Machine-learning estimates, not calculations

Formula  Functional  Remark  Work of separation [J/m²]
CuAu(101)/SiC2N4(100) junction  surrogate r2SCAN+rVV10  this method failed a lab check: work of separation  0.91
Pm-3n Mo3Ga(111) on R-3m KDyS2(0001)  surrogate r2SCAN+rVV10  this method failed a lab check: work of separation  0.5
ZrGe2(021)/HfRu(110) junction  surrogate r2SCAN+rVV10  -  3.13
HgPo(110)/Cu2ZnSiTe4(001) junction  surrogate r2SCAN+rVV10  this method failed a lab check: work of separation  0.7
Im-3m Na(111) on P4/mmm TiAlN2(001) [rock salt (100)]  surrogate r2SCAN+rVV10  -  0.51
Ru2Si(010)/InP(110) junction  surrogate r2SCAN+rVV10  this method failed a lab check: work of separation  2.48
Al(111)/ZrSi(001) junction  surrogate r2SCAN+rVV10  -  2.41
TaP(001)/Cu(111) junction  surrogate r2SCAN+rVV10  -  4.31
Cmcm ScSi(001) on R32 Ni3S2(10-11)  surrogate r2SCAN+rVV10  -  2.14
Fddd TiSi2(010) on P-6m2 TaN(10-10)  surrogate r2SCAN+rVV10  -  2.1
SiO2(100) [P41212]/IrF3(10-14) junction  surrogate r2SCAN+rVV10  -  2.54
PdTe(10-10)/Lu(10-10) junction  surrogate r2SCAN+rVV10  -  3.13
Fd-3m NdPt2(110) on Pnma SrRuO3(100)  surrogate r2SCAN+rVV10  -  3.71
Nb4O5(201)/CdBr2(0001) [4H polytype] junction  surrogate r2SCAN+rVV10  this method failed a lab check: work of separation  0.45
Bi4Ge3O12(110)/Bi12SiO20(110) junction  surrogate r2SCAN+rVV10  -  1.07
V3S(101)/Y2Si2O7(010) junction  surrogate r2SCAN+rVV10  this method failed a lab check: work of separation  1.89